Calculated results with some random noise added

Crystal & Symmetry & Case & Theory & Remark & Result \\
\hline
monoclinic HfO2 & P21/c & interstitial F atom directly beside C on the O sublattice & approximate HSE06 & the host may rearrange around C_O–F_i(-1); C_O–F_i can rearrange into a lower defect & (-1/-3) level measured from the valence band maximum 3.09 eV \\
m-ZrO2 & - & interstitial O next to a single Ge atom replacing Zr & approximate HSE06 & - & ε(0/-2) above the valence band maximum 2.21 eV \\
α-Al2O3 & - & Hf on the Al sublattice and substitutional La on the Al site on neighbouring sites & approximate HSE06 & - & position of the +1/0 level above the VBM 6.7 eV \\
HfZrO4 & Pc & C_O substitution paired with Sr on the Hf site, an ordered alloy & approximate HSE06 & the host may rearrange around C_O–Sr_Hf(+2) & transition level for +2/0 relative to the VBM 2.96 eV \\
4H-SiC & - & S substituting for C with the S_C substitutional defect as its nearest neighbour & approximate HSE06 & S_C–S_C(+4) may not be converged & ε(+4/+3) above the valence band maximum 2.06 eV \\
cubic Y2O3 & - & first-neighbour pair formed by Zr occupying one Y site and the O_i defect & approximate HSE06 & - & location of ε(+1/-1) above the valence band edge 1.94 eV \\
beta-Si3N4 & P63/m & empty N lattice site as a nearest neighbour of one Si atom in place of a host N atom & approximate HSE06 & - & (-2/-3) level measured from the valence band maximum 4.98 eV \\
2H-WS2 & P63/mmc & Re on W's site next to interstitial H & approximate HSE06 & - & transition level above valence band (+2/0) -0.08 eV \\
wurtzite AlN & - & Hf_Al-Mg_Al complex & approximate HSE06 & - & (0/-1) level measured from the valence band maximum 5.6 eV \\
germanium & - & S at a site normally held by Ge in the first coordination shell of a single C atom replacing Ge & approximate HSE06 & - & transition level above valence band (+1/0) 0.24 eV \\
zinc-blende AlAs & - & O on As's site next to a vacancy of As & approximate HSE06 & the host may rearrange around O_As–v_As(+2); the host may rearrange around O_As–v_As(+1); O_As–v_As can rearrange into a lower defect & ε(+2/+1) above the valence band maximum 0.72 eV \\
CaF2 & Fm-3m & Ca vacancy & approximate HSE06 & the host may rearrange around v_Ca(0) & transition level above valence band (0/-1) 2.16 eV \\